Crystal  Method  Remark  W<sub>sep</sub> [J/m²]
Ba(110) on top of Ta<sub>3</sub>N<sub>5</sub>(011)  ML-r²SCAN+rVV10  this method failed a lab check  1.64